Neural-network predictions for known or invented materials (not simulated directly).

amorphous silica covered by Ir3Ta
functional: ML-r2SCAN
remark: a learned potential made the glass; this method failed a lab check
effective work function: 4.56 eV

amorphous hafnium oxide covered by Ti3W
functional: ML-r2SCAN
remark: a learned potential made the glass; this method failed a lab check
effective work function: 3.58 eV

BiRu on amorphous Al2O3
functional: ML-r2SCAN
remark: a learned potential made the glass; this method failed a lab check
effective work function: 4.23 eV

amorphous silica covered by W3Ir
functional: ML-r2SCAN
remark: a learned potential made the glass; this method failed a lab check
effective work function: 4.33 eV